Properties predicted by machine learning for materials that may not exist (not calculations).

When orthorhombic HgCd3Zn8Se12 (Cmc2_1) is calculated with ML-PBEsol+U (remark: without LO-TO splitting), the highest phonon wavenumber at q = 0 (without LO–TO splitting) is 232 1/cm. We ran ML-r2SCAN on rhombohedral WNbAuO6 (R3) (remark: without LO-TO splitting) and found that its highest phonon wavenumber at q = 0 (without LO–TO splitting) is 954 1/cm. When Ca2MgGe2O7 (P-421m) is calculated with ML-r2SCAN (remark: without LO-TO splitting), the highest phonon wavenumber at q = 0 (without LO–TO splitting) is 867 1/cm. We ran ML-r2SCAN on orthorhombic WSr2BaN4 (Pbca) (remark: without LO-TO splitting) and found that its highest phonon wavenumber at q = 0 (without LO–TO splitting) is 914 1/cm. We ran ML-r2SCAN+U on orthorhombic NiMnLi2O4 (Pmn2_1) (remark: without LO-TO splitting) and found that its highest phonon wavenumber at q = 0 (without LO–TO splitting) is 705 1/cm. We ran ML-r2SCAN+U on tetragonal SnZr3O8 (P-4m2) (remark: without LO-TO splitting) and found that its highest phonon wavenumber at q = 0 (without LO–TO splitting) is 712 1/cm. When monoclinic MnSb2O6Te (C2/c) is calculated with ML-PBEsol+U (remark: without LO-TO splitting), the highest phonon wavenumber at q = 0 (without LO–TO splitting) is 742 1/cm. When rhombohedral AlCdAsS (R3m) is calculated with ML-r2SCAN (remark: without LO-TO splitting), the highest phonon wavenumber at q = 0 (without LO–TO splitting) is 399 1/cm. When CoUS4 (Imma) is calculated with ML-r2SCAN+U (remark: without LO-TO splitting), the highest phonon wavenumber at q = 0 (without LO–TO splitting) is 386 1/cm. We ran ML-r2SCAN+U on rhombohedral HfFe3Bi3BaO12 (R3) (remark: without LO-TO splitting) and found that its highest phonon wavenumber at q = 0 (without LO–TO splitting) is 728 1/cm. When orthorhombic potassium cuprate(III) (Cmcm) is calculated with ML-r2SCAN (remark: without LO-TO splitting), the highest phonon wavenumber at q = 0 (without LO–TO splitting) is 690 1/cm. We ran ML-r2SCANh on monoclinic Al2MgGeAs4 (Pc) (remark: without LO-TO splitting) and found that its highest phonon wavenumber at q = 0 (without LO–TO splitting) is 363 1/cm. We ran ML-r2SCAN+rVV10 on Zn2GeTe4 (I-42m) (remark: without LO-TO splitting) and found that its highest phonon wavenumber at q = 0 (without LO–TO splitting) is 226 1/cm. When tetragonal Ta3Sr2KO10 (P4/mmm) is calculated with ML-r2SCAN (remark: without LO-TO splitting), the highest phonon wavenumber at q = 0 (without LO–TO splitting) is 925 1/cm. When RbHSeO4 (P21/c) is calculated with ML-r2SCAN (remark: without LO-TO splitting), the highest phonon wavenumber at q = 0 (without LO–TO splitting) is 2993 1/cm. When Ba2Sb4P4O21 (Fmmm) is calculated with ML-r2SCAN (remark: without LO-TO splitting), the highest phonon wavenumber at q = 0 (without LO–TO splitting) is 1156 1/cm. When rhombohedral MoNd6O12 (R-3) is calculated with ML-r2SCANh (remark: without LO-TO splitting), the highest phonon wavenumber at q = 0 (without LO–TO splitting) is 757 1/cm. We ran ML-r2SCAN on trigonal RuBiBaO6 (P-31c) (remark: without LO-TO splitting) and found that its highest phonon wavenumber at q = 0 (without LO–TO splitting) is 641 1/cm. When rhombohedral HfSc3Ag3Se8 (R-3m) is calculated with ML-r2SCAN (remark: without LO-TO splitting), the highest phonon wavenumber at q = 0 (without LO–TO splitting) is 259 1/cm. We ran ML-r2SCAN+rVV10 on orthorhombic SbPO5 (P2_12_12_1) (remark: without LO-TO splitting) and found that its highest phonon wavenumber at q = 0 (without LO–TO splitting) is 1155 1/cm. When rhombohedral gadolinium triiodide (R-3) is calculated with ML-r2SCAN+rVV10 (remark: without LO-TO splitting), the highest phonon wavenumber at q = 0 (without LO–TO splitting) is 154 1/cm. We ran ML-r2SCAN on tetragonal InEuLi4 (I4/mmm) (remark: without LO-TO splitting) and found that its highest phonon wavenumber at q = 0 (without LO–TO splitting) is 400 1/cm. We ran ML-r2SCAN+U on trigonal Mo6SmTbLi2O16 (P3m1) (remark: without LO-TO splitting) and found that its highest phonon wavenumber at q = 0 (without LO–TO splitting) is 830 1/cm. We ran ML-r2SCAN+rVV10 on monoclinic VSr2P3 (C2/m) (remark: without LO-TO splitting) and found that its highest phonon wavenumber at q = 0 (without LO–TO splitting) is 429 1/cm. When Fr2(HF2)F2 (P2/m) is calculated with ML-r2SCAN (remark: without LO-TO splitting), the highest phonon wavenumber at q = 0 (without LO–TO splitting) is 2284 1/cm. When monoclinic Li12H9Br2ClO9 (Pm) is calculated with ML-r2SCAN (remark: without LO-TO splitting), the highest phonon wavenumber at q = 0 (without LO–TO splitting) is 3748 1/cm. We ran ML-r2SCAN on trigonal AgLaCaF6 (P3) (remark: without LO-TO splitting) and found that its highest phonon wavenumber at q = 0 (without LO–TO splitting) is 403 1/cm. We ran ML-r2SCAN+U on CuSrV4O12 (C2) (remark: without LO-TO splitting) and found that its highest phonon wavenumber at q = 0 (without LO–TO splitting) is 997 1/cm. When monoclinic Cd5SnO6 (C2/m) is calculated with ML-r2SCAN (remark: without LO-TO splitting), the highest phonon wavenumber at q = 0 (without LO–TO splitting) is 452 1/cm. We ran ML-r2SCAN on ScNi2Sn (Pmmn) (remark: without LO-TO splitting) and found that its highest phonon wavenumber at q = 0 (without LO–TO splitting) is 248 1/cm. When HoOCl (P4/nmm) is calculated with ML-r2SCAN (remark: without LO-TO splitting), the highest phonon wavenumber at q = 0 (without LO–TO splitting) is 541 1/cm. When tetragonal CuSrO2 (P4/mmm) is calculated with ML-PBEsol+U (remark: without LO-TO splitting), the highest phonon wavenumber at q = 0 (without LO–TO splitting) is 510 1/cm.